AlGaSb2(001) covered by Dy was studied in ML-r2SCAN meta-GGA, where its interface energy equals -2.32 J/m².
GaP(001) covered by BeCu was studied in ML-r2SCAN meta-GGA, where its interface energy equals 1.23 J/m².
Within ML-r2SCAN meta-GGA, Si(111) covered by YNi3 is found to have an interface energy of -0.67 J/m².
Within ML-r2SCAN meta-GGA, AlGaN2(000-1) covered by RhIn is found to have an interface energy of 2.20 J/m².